Source of all values: a machine-learned model estimating the named method's output, not calculations or measurements. Some random noise has been added.

With the estimated HSE06 functional, the neutral-pair binding energy (positive when the pair is more stable than its separate neutral parts) for a single Cr interstitial trapped at the V_Si defect in 4H-SiC works out to about 8.9 eV.
The value we adopt for the estimated HSE06 defect-pair binding energy (all species neutral, positive for attraction) of a pair of adjacent defects in monolayer MoTe2 comprising an extra Mn atom on the monolayer and Se on the Mo sublattice is 1.95 eV.
Within the estimated HSE06 approximation, the neutral-pair binding energy (positive when the pair is more stable than its separate neutral parts) for a single Bi atom replacing O directly beside an interstitial N atom in Sc2O3 takes the value 3.7 eV.
For the binding energy for an interstitial S atom and substitutional Cl on the As site in adjacent positions in the In0.5Ga0.5As, with In and Ga in alternate (001) planes (the real alloy is mostly random) lattice (remark: all defects neutral), the estimated HSE06 value is about 1.9 eV.
Estimated HSE06 | the Co interstitial and Al at an interstitial site in adjacent positions in the β-Ga2O3 lattice | complex binding energy (sum of the two neutral formation energies minus that of the neutral pair) | -0.1 eV
System: the first-neighbour pair formed by a single Na atom replacing Hf and a single Pd interstitial in polar orthorhombic HfO2; functional: estimated HSE06; association energy (energy released on pairing, with all species neutral): about 6.3 eV.
